Surrogate-model predictions

Calculations on a film of bct In(001) on orthorhombic Ir2Si(001) with ML-r2SCAN+rVV10 yield a work per unit area to separate the interface into two free surfaces of 2.59 J m-2.

Calculations on a film of face-centered cubic Au(100) on rhombohedral BaSnF6(11-20) with ML-r2SCAN+rVV10 (remark: this method failed a lab check: work of separation) yield a work per unit area to separate the interface into two free surfaces of 0.38 J m-2.

With ML-r2SCAN+rVV10, we obtain for a film of rhombohedral Ni3Se2(10-11) on face-centered cubic Al(100) a work per unit area to separate the interface into two free surfaces of 1.56 J m-2.

With ML-r2SCAN+rVV10, we obtain for a film of rutile-type RuO2(100) on monoclinic SrBi2O4(100) (remark: this method failed a lab check: work of separation) a work per unit area to separate the interface into two free surfaces of 0.53 J m-2.

With ML-r2SCAN+rVV10, we obtain for Pm-3m VTc(110) on Fm-3m ScSe(100) a work per unit area to separate the interface into two free surfaces of 2.13 J m-2.

Calculations on a film of tetragonal TaRu(101) on orthorhombic Ta3S2(010) with ML-r2SCAN+rVV10 yield a work per unit area to separate the interface into two free surfaces of 2.03 J m-2.

Calculations on a film of marcasite-type NiSb2(110) on tetragonal InGaAs2(100) [zincblende (110)] with ML-r2SCAN+rVV10 (remark: this method failed a lab check: work of separation) yield a work per unit area to separate the interface into two free surfaces of 1.15 J m-2.

With ML-r2SCAN+rVV10, we obtain for Y2SiO5(−111) with a Be(0001) overlayer (remark: this method failed a lab check: a work of adhesion's change between two substrates) a reversible work per unit area to separate the interface into two free surfaces of 1.27 J m-2.

With ML-r2SCAN+rVV10, we obtain for a film of hexagonal Sr(10-11) on delafossite PtCoO2(11-20) a work per unit area to separate the interface into two free surfaces of 2.66 J m-2.

Calculations on Pnma SrNbO3(010) on Fm-3m KF(100) with ML-r2SCAN+rVV10 (remark: this method failed a lab check: work of separation) yield a work per unit area to separate the interface into two free surfaces of 0.96 J m-2.

With ML-r2SCAN+rVV10, we obtain for a film of cubic Fe(110) on orthorhombic HfSi(110) a work per unit area to separate the interface into two free surfaces of 3.46 J m-2.

Calculations on P-6m2 NbN(10-10) on Fd-3m ZnGa2O4(110) with ML-r2SCAN+rVV10 (remark: this method failed a lab check: work of separation) yield a work per unit area to separate the interface into two free surfaces of 1.16 J m-2.